ML-r2SCAN+rVV10 gives Dy2S2Se (Immm) (remark: 4f levels left out) a predicted dE_g/d ln V of 3.2 eV.
ML-DFT (r2SCAN) gives BiLu3O6 (R-3) a predicted dE_g/d ln V of 0.3 eV.
ML-DFT (r2SCAN) gives F2O9Pt4Sr2 (C2/m) a predicted dE_g/d ln V of -1.7 eV.
ML-r2SCAN+rVV10 predicts that Cu3S3SeTa (R3m) has a predicted dE_g/d ln V of 0.9 eV.
ML-r2SCAN+rVV10 predicts that C18H28Ru2O2 (P4/mbm) has a predicted dE_g/d ln V of -0.1 eV.
ML-DFT (r2SCAN) gives AsK8O24P7 (P212121) a predicted dE_g/d ln V of -1.6 eV.
ML-r2SCAN+rVV10 gives F6Rb2Se (Fm-3m) a predicted dE_g/d ln V of 1.0 eV.
ML-r2SCAN+rVV10 predicts that C26H40O2 (P-1) has a predicted dE_g/d ln V of 0.7 eV.
ML-DFT (r2SCAN) gives CuNaO4Y2 (P-6m2) a predicted dE_g/d ln V of -3.2 eV.
ML-DFT (r2SCAN) predicts that ScTeO4F (C2/m) has a predicted dE_g/d ln V of -2.7 eV.
ML-r2SCAN+U gives FeLiO8Se2 (P4mm) a predicted dE_g/d ln V of -0.6 eV.
ML-DFT (r2SCAN) gives Na2PdF6 (P42/mnm) a predicted dE_g/d ln V of -0.5 eV.
ML-DFT (r2SCAN) gives HO8Se2Tl3 (C2/c) a predicted dE_g/d ln V of 2.5 eV.
ML-r2SCAN+U gives AlFeO6Rh2 (Pmma) a predicted dE_g/d ln V of -1.2 eV.
ML-DFT (r2SCAN) gives AgCrGeSe3 (Cmcm) a predicted dE_g/d ln V of 0.6 eV.
ML-DFT (r2SCAN) gives CaGeLa2O6 (R-3) a predicted dE_g/d ln V of -2.9 eV.